At the ML-r2SCAN shifted to the HSE06 gap level, Rb6Y3Sn2I3O20 (space group Fm-3m, No. 225) shows an efficiency of an ideal solar cell 0.5 μm thick by direct absorption of 4 %.

According to ML-r2SCAN meta-GGA, Sr8La9Y3Ge12 (space group P-3m1, No. 164) has a resistivity times mean free path along best axis of 79 ×10⁻¹⁶ Ω m².